Machine-learning estimates for known or invented materials

At the ML-DFT (r2SCAN) level, BeTiN2 [P63/mmc] shows a highest LO frequency of the IR-active modes of 909 cm^-1.

At the ML-DFT (r2SCAN) level, NaSrVO4 [Cmcm] shows a highest LO frequency of the IR-active modes of 954 cm^-1.

According to ML-DFT (r2SCAN), Lu2Ti2O5Se2 [P-1] has a highest LO frequency of the IR-active modes of 913 cm^-1.

At the ML-r²SCAN and PBEsol+U level, MgSc2S4 [C2/m] shows a highest LO frequency of the IR-active modes of 412 cm^-1.